Estimates for ideal, clean interfaces

- Fm-3m HfC(100) on Pm-3m NdCd(111): ML-predicted r²SCAN+rVV10 W$_{sep}$ 1.9 J m-2
- AlTaO$_{4}$ (010) covered by CsPbF$_{3}$ (110): ML-predicted r²SCAN+rVV10 W$_{sep}$ 1.05 J m-2
- Ni(001) on VSi-ended V3Si(001) (A15 structure): ML-predicted r²SCAN+rVV10 (remark: this method has passed no lab check, and failed one on pairs that react) W$_{sep}$ 4.91 J m-2
- Er (10$\bar{1}$0) covered by Ca (100): ML-predicted r²SCAN+rVV10 W$_{sep}$ 1.4 J m-2
- CoSi$_{2}$ (110) covered by LaRu$_{2}$ (111): ML-predicted r²SCAN+rVV10 W$_{sep}$ 3 J m-2
- Ag (001)/Bi$_{2}$O$_{3}$ ($\bar{1}$01) (bismite type) stack: ML-predicted r²SCAN+rVV10 (remark: this method failed a lab check: a work of adhesion's change between two substrates) W$_{sep}$ 0.8 J m-2
- Al (100) covered by Cr$_{5}$B$_{3}$ (001): ML-predicted r²SCAN+rVV10 W$_{sep}$ 5.03 J m-2
- Ca$_{3}$VN$_{3}$ (010) covered by SiO$_{2}$ (101) [I$\bar{4}$2d]: ML-predicted r²SCAN+rVV10 W$_{sep}$ 2.16 J m-2
- cubic C (110) covered by HfSi$_{2}$ (010): ML-predicted r²SCAN+rVV10 (remark: this method failed a lab check: work of separation) W$_{sep}$ 4.48 J m-2
- Mg (0001)/Pd$_{2}$Si (0001) (Fe2P type) stack: ML-predicted r²SCAN+rVV10 (remark: this method has passed no lab check, and failed one on pairs that react) W$_{sep}$ 2.42 J m-2
- Pm-3m KMgF3(100) on Ima2 Ba2In2O5(100): ML-predicted r²SCAN+rVV10 W$_{sep}$ 0.93 J m-2
- F-43m AlP(111)A on P63/mmc InGaO3(10-10): ML-predicted r²SCAN+rVV10 W$_{sep}$ 1.48 J m-2
- MgWO$_{4}$ (010) covered by Ti$_{5}$Si$_{4}$ (001): ML-predicted r²SCAN+rVV10 (remark: this method failed a lab check: work of separation) W$_{sep}$ 1.67 J m-2
- Cu$_{6}$Sn$_{5}$ (001) covered by YbIn (100): ML-predicted r²SCAN+rVV10 W$_{sep}$ 2.25 J m-2
- I4/mmm TiH2(112) on Pm-3m Ni3Si(100): ML-predicted r²SCAN+rVV10 W$_{sep}$ 3.46 J m-2
- NdPdBi (110) covered by NbRh$_{3}$ (110): ML-predicted r²SCAN+rVV10 (remark: this method failed a lab check: work of separation) W$_{sep}$ 3.04 J m-2
- Zr$_{3}$GeO$_{8}$ (001) covered by CoGa (111): ML-predicted r²SCAN+rVV10 (remark: this method failed a lab check: work of separation) W$_{sep}$ 1.81 J m-2
- rhombohedral CuAlO$_{2}$ (11$\bar{2}$0) covered by HfB$_{2}$ (0001): ML-predicted r²SCAN+rVV10 (remark: this method failed a lab check: work of separation) W$_{sep}$ 2.42 J m-2
- hexagonal MoS$_{2}$ (0001) covered by ZrIr$_{3}$ (100): ML-predicted r²SCAN+rVV10 (remark: this method failed a lab check: work of separation) W$_{sep}$ 2.01 J m-2
- CaB$_{2}$O$_{4}$ (001) covered by SrF$_{2}$ (110): ML-predicted r²SCAN+rVV10 W$_{sep}$ 0.57 J m-2
- HfW$_{2}$ (111) covered by V$_{3}$S (101): ML-predicted r²SCAN+rVV10 W$_{sep}$ 4.65 J m-2
- Ru (10$\bar{1}$0) covered by Pd$_{7}$Se$_{4}$ (110): ML-predicted r²SCAN+rVV10 W$_{sep}$ 3.39 J m-2
- KHoS$_{2}$ (0001) covered by Rb$_{2}$Se$_{3}$ (110): ML-predicted r²SCAN+rVV10 W$_{sep}$ 0.5 J m-2
- GaS (0001) covered by Mo$_{3}$Te$_{4}$ (10$\bar{1}$1): ML-predicted r²SCAN+rVV10 (remark: this method failed a lab check: work of separation) W$_{sep}$ 0.21 J m-2
- Pd(111) on TeO2(101) (paratellurite structure): ML-predicted r²SCAN+rVV10 (remark: this method failed a lab check: a work of adhesion's change between two substrates) W$_{sep}$ 1.11 J m-2
- Ta (110) covered by TiH$_{2}$ (112): ML-predicted r²SCAN+rVV10 W$_{sep}$ 3.15 J m-2
- MnSe (100) covered by CoGe (100): ML-predicted r²SCAN+rVV10 (remark: this method failed a lab check: work of separation) W$_{sep}$ 1.28 J m-2
- AlInN$_{2}$ (100) [wurtzite (11-20)] covered by MnAs (10$\bar{1}$0): ML-predicted r²SCAN+rVV10 (remark: this method failed a lab check: work of separation) W$_{sep}$ 1.44 J m-2
- Mo$_{3}$Ge (111) covered by Mo$_{3}$Si (111): ML-predicted r²SCAN+rVV10 W$_{sep}$ 5.54 J m-2
- P63/mmc Ti(10-10) on Fm-3m ZrN(100): ML-predicted r²SCAN+rVV10 W$_{sep}$ 3.3 J m-2
- I4/mmm In(101) on Fdd2 Au2O3(100): ML-predicted r²SCAN+rVV10 (remark: this method failed a lab check: work of separation) W$_{sep}$ 3.47 J m-2
- MgAg (111) covered by HoTl (111): ML-predicted r²SCAN+rVV10 W$_{sep}$ 1.95 J m-2